Learned estimates of DFT results for materials that may not exist

Calculations on W alloyed with I (T = 450 K) with ML-r2SCAN yield an intergranular segregation free energy of -2.4 eV.
With ML-r2SCAN, we obtain for a (110)-oriented MgGa2GeN4 surface (I-42m) a surface energy of 2.0 J m⁻².
Calculations on a (100)-oriented Rb3TaS4 surface (P-43m) with ML-r²SCAN+rVV10 yield a VBM depth below vacuum of 4.5 eV.
With ML-HSE06 + SOC, we obtain for the InAs1−xPx (x = 0.8125)/CdxMg1−xSe (x = 0.3125) interface, (001) orientation, at the in-plane lattice constant of InP (remark: this method failed a lab check) a barrier height for holes going from the first layer to the second layer of 1.0 eV.
Calculations on Mo32SeS63 (P3m1) (calculated at 300 K) with ML-r²SCAN+rVV10 yield a monoisotopic lattice thermal conductivity of 40 W/m·K.
Calculations on YN (F-43m) with ML-HSE06 yield a heat of formation of -1.5 eV/atom.
With ML-r²SCAN+rVV10 with HSE06 band edges, we obtain for Pmn21 Cu2HgSiSe4(010) on R-3m KPrS2(0001) (remark: 4f levels left out) a barrier height for holes going from the film to the substrate of -1.0 eV.
With ML-HSE06, we obtain for HgPoSeO6 (C2) an estimated electronic band gap of 2.8 eV.
With ML-HSE06, we obtain for amorphous silicon aluminum oxynitride (Al/(Si+Al) = 0.44, N/(N+O) = 0.26) (remark: a learned potential made the glass) an estimated gap with tail states of 4.6 eV.
With ML-r2SCAN, we obtain for LiMgAlP2 (P1) a rigidity modulus of 39 GPa.
With ML-r²SCAN+rVV10, we obtain for monolayer GaSe on TiS2 an ideal work of separation (unrelaxed) of 0.2 J m⁻².
Calculations on MoB on 6H-SiC(0001) with ML-r²SCAN with HSE06 band edges (remark: this method failed a lab check) yield a ΦBn of 1.0 eV.
Calculations on rhombohedral CaSnF6(01-12)/high-temperature hexagonal BaAl2O4(0001) with ML-r²SCAN+rVV10 with HSE06 band edges yield a barrier height for holes going from the film to the substrate of -3.3 eV.
Calculations on Ac4La3IrCSeI7 (P4mm) with ML-r²SCAN+D4 yield an estimated electronic band gap of 0.0 eV.
With ML-r2SCAN, we obtain for Ru alloyed with Hg (T = 650 K) an intergranular segregation free energy of -0.9 eV.
With ML-r2SCAN, we obtain for BaBe4CdTe5Se (R3) a rigidity modulus of 26 GPa.
With ML-r2SCAN, we obtain for a (001)-oriented CsCl surface (P2_12_12_1) a surface energy of 0.2 J m⁻².
Calculations on a CuPd(110)/MnP-structured PtSi(210) stack with ML-r²SCAN+rVV10 (remark: this method failed a lab check) yield an ideal work of separation (W_sep) of 3.1 J m⁻².
With ML-r2SCAN, we obtain for amorphous Te67Sr21Ta10La2 oxide (remark: a learned potential made the glass) a static relative permittivity εr of 18.
With ML-r2SCAN, we obtain for SrAcAlGeO6 (P42/mmc) a heat of formation of -3.1 eV/atom.
Calculations on a (107)-oriented Tl2ZnCl4 surface (I4/mmm) with ML-r²SCAN+rVV10 yield a surface energy of 0.3 J m⁻².
Calculations on a (111)-oriented PaTa2B3O12 surface (C2/c) with ML-r2SCAN yield a VBM depth below vacuum of 7.3 eV.
Calculations on the (111) surface of Pd2Ge (Fm-3m) with ML-r2SCAN yield a surface energy of 1.1 J m⁻².
With an ML model of a dielectric-dependent hybrid + SOC, we obtain for the β-AlxIn1−xGaO3 (x = 0.75)/β-(AlxGa1−x)2O3 (x = 0.75) interface, (010) orientation, at the in-plane lattice constant of β-Ga2O3 (remark: this method failed a lab check) a barrier height for electrons going from the first layer to the second layer of 1.0 eV.
Calculations on Ba2BiVO6 (Cmc2_1) with ML-r2SCAN yield a hole mass of 5 m0.
With ML-r²SCAN+U+rVV10 and HSE06, we obtain for Ba2VS4 (P2_1/m) a low-frequency dielectric constant of 12.
With ML-r2SCAN, we obtain for Ba4YSn3O12 (Im-3m) a compression modulus of 141 GPa.
With ML-r²SCAN+rVV10, we obtain for a tetragonal MnF2(110)/orthorhombic CaSnO3(010) stack (remark: this method failed a lab check) a separation work of 1.4 J m⁻².
With ML-r2SCAN, we obtain for CaTiTeO6 (P-31c) (remark: without LO-TO splitting) a highest phonon wavenumber at q = 0 (without LO–TO splitting) of 719 1/cm.
Calculations on BeZnTe2 (Cm) with ML-r²SCAN+rVV10 yield a rigidity modulus of 31 GPa.
Calculations on an a-Si0.8Er0.2O1.9 gate dielectric on Si3Ge with ML-r²SCAN with hybrid band edges (remark: a learned potential made the glass; this method failed a lab check; 4f levels left out) yield a conduction band offset (insulator relative to the semiconductor) of 2.9 eV.
With ML-HSE06, we obtain for RbLaTe2O8 (C2/c) an estimated electronic band gap of 4.0 eV.